Estimates for ideal, clean interfaces

Crystal & Functional & Remark & Result \\
\hline
pyrite-type PdAs$_2$ (110) covered by cubic TmAu (110) & surrogate r2SCAN+rVV10 & - & ideal work of separation (W$_{sep}$) 2.5 J/m^2 \\
cubic ZnSe (100) covered by WC-type ZrTe (10$\bar{1}$0) & surrogate r2SCAN+rVV10 & this method failed a lab check: work of separation & ideal work of separation (W$_{sep}$) 0.3 J/m^2 \\
Ir (111)/TiSi (110) & surrogate r2SCAN+rVV10 & this method has passed no lab check, and failed one on pairs that react & separation work 4.3 J/m^2 \\
orthorhombic Cr$_3$C$_2$ (001) covered by tetragonal MnPd (110) & surrogate r2SCAN+rVV10 & - & ideal work of separation (W$_{sep}$) 3.8 J/m^2 \\
Fm-3m Rh(111) on R-3m SrCN2(01-12) & surrogate r2SCAN+rVV10 & this method failed a lab check: work of separation & ideal work of separation (W$_{sep}$) 1.2 J/m^2 \\
β-ThCl$_4$ (001) covered by cubic ZnS (100) & surrogate r2SCAN+rVV10 & - & ideal work of separation (W$_{sep}$) 0.5 J/m^2 \\
hexagonal Ru$_7$B$_3$ (0001) covered by rhombohedral Sb (0001) & surrogate r2SCAN+rVV10 & - & ideal work of separation (W$_{sep}$) 2.8 J/m^2 \\
Pnma NiSi(001) on I4/mcm Ir3Si(001) & surrogate r2SCAN+rVV10 & - & ideal work of separation (W$_{sep}$) 4.4 J/m^2 \\
InSe (0001) (P6$_3$/mmc) covered by hexagonal LaSeF (10$\bar{1}$2) & surrogate r2SCAN+rVV10 & - & ideal work of separation (W$_{sep}$) 0.3 J/m^2 \\
cubic Fe$_4$N (100) covered by cubic Ba$_3$SnO (100) & surrogate r2SCAN+rVV10 & - & ideal work of separation (W$_{sep}$) 1.8 J/m^2 \\
Fm-3m Al(110) on I-4 Zr3Te(100) & surrogate r2SCAN+rVV10 & - & ideal work of separation (W$_{sep}$) 2.7 J/m^2 \\
P4/nmm TaMoN(001) on F-43m InP(100) & surrogate r2SCAN+rVV10 & this method failed a lab check: work of separation & ideal work of separation (W$_{sep}$) 1.3 J/m^2 \\
orthorhombic LiC (011) covered by hexagonal La (0001) & surrogate r2SCAN+rVV10 & this method failed a lab check: work of separation & ideal work of separation (W$_{sep}$) 1.1 J/m^2 \\
tetragonal RbAgO (110) covered by tetragonal TiAl (101) & surrogate r2SCAN+rVV10 & this method failed a lab check: work of separation & ideal work of separation (W$_{sep}$) 1.3 J/m^2 \\
tetragonal YB$_4$ (100) covered by NaCl-type ThSe (100) & surrogate r2SCAN+rVV10 & - & ideal work of separation (W$_{sep}$) 1.9 J/m^2 \\
cubic BaSnO$_3$ (100) covered by tetragonal V$_3$B$_2$ (100) & surrogate r2SCAN+rVV10 & this method failed a lab check: work of separation & ideal work of separation (W$_{sep}$) 3.5 J/m^2 \\
I41/amd LuPO4(110) on P-3m1 AgScSe2(10-12) & surrogate r2SCAN+rVV10 & - & ideal work of separation (W$_{sep}$) 0.4 J/m^2 \\
marcasite-type OsSb$_2$ (010) covered by tetragonal Bi$_2$O$_2$Te (101) & surrogate r2SCAN+rVV10 & - & ideal work of separation (W$_{sep}$) 0.4 J/m^2 \\
trigonal HfS$_2$ (0001) covered by rock-salt InTe (100) & surrogate r2SCAN+rVV10 & this method failed a lab check: work of separation & ideal work of separation (W$_{sep}$) 0.3 J/m^2 \\
ε-ZnO$_2$H$_2$ (001) covered by trigonal BaMg$_2$Bi$_2$ (10$\bar{1}$1) & surrogate r2SCAN+rVV10 & - & ideal work of separation (W$_{sep}$) 1.1 J/m^2 \\
face-centered cubic Ag (110) covered by monoclinic Ta$_6$S (001) & surrogate r2SCAN+rVV10 & - & ideal work of separation (W$_{sep}$) 3.3 J/m^2 \\
Pm-3m TmTl(111) on Fm-3m Ag(111) & surrogate r2SCAN+rVV10 & - & ideal work of separation (W$_{sep}$) 1.9 J/m^2 \\
rhombohedral BaGeF$_6$ (11$\bar{2}$0) covered by hexagonal SrIn$_2$P$_2$ (0001) & surrogate r2SCAN+rVV10 & - & ideal work of separation (W$_{sep}$) 0.4 J/m^2 \\
Sr (111)/LaOBr (001) & surrogate r2SCAN+rVV10 & this method failed a lab check: a work of adhesion's change between two substrates & separation work 0.4 J/m^2 \\